Estimates for ideal, clean interfaces

When Heusler Co2MnGe(110) grown on cubic ScAl3(111) is calculated with ML-estimated r²SCAN+rVV10, the ideal work of separation (W_sep) is 3.5 J m-2.
We ran ML-estimated r²SCAN+rVV10 on cubic LaRu2(110) grown on SiC(110) (F-43m) (remark: this method failed a lab check: work of separation) and found that its ideal work of separation (W_sep) is 3.6 J m-2.
When I4/mcm Mo5Si3(100) on I41/a ZrGeO4(001) is calculated with ML-estimated r²SCAN+rVV10 (remark: this method failed a lab check: work of separation), the ideal work of separation (W_sep) is 1.6 J m-2.
We ran ML-estimated r²SCAN+rVV10 on cubic Pd13Te3(100) grown on cubic LaCd(100) and found that its ideal work of separation (W_sep) is 3.8 J m-2.
We ran ML-estimated r²SCAN+rVV10 on La(111) deposited on thortveitite-structured Y2Si2O7(110) (remark: this method failed a lab check: a work of adhesion's change between two substrates) and found that its separation work is 1.2 J m-2.
We ran ML-estimated r²SCAN+rVV10 on tetragonal W2B(101) grown on D022 NbGa3(112) and found that its ideal work of separation (W_sep) is 3.9 J m-2.
When P-3m1 MgCl2(0001) on R-3m Bi2Te2S(0001) is calculated with ML-estimated r²SCAN+rVV10, the ideal work of separation (W_sep) is 0.2 J m-2.
We ran ML-estimated r²SCAN+rVV10 on rhombohedral As(0001) grown on cubic AgCl(110) (remark: this method failed a lab check: work of separation) and found that its ideal work of separation (W_sep) is 0.6 J m-2.
When P63/mmc Ti2AlN(0001) on P63/mmc Zr(0001) is calculated with ML-estimated r²SCAN+rVV10, the ideal work of separation (W_sep) is 4.3 J m-2.
When cubic Laves phase PrPt2(110) grown on tetragonal PbTiO3(100) is calculated with ML-estimated r²SCAN+rVV10 (remark: this method failed a lab check: work of separation), the ideal work of separation (W_sep) is 2 J m-2.
When P63/mmc SrIn2P2(0001) on P63/mmc LaSeF(0001) is calculated with ML-estimated r²SCAN+rVV10, the ideal work of separation (W_sep) is 1 J m-2.
When Pnma ZrGe(001) on Pnma Ir2Si(001) is calculated with ML-estimated r²SCAN+rVV10, the ideal work of separation (W_sep) is 3.3 J m-2.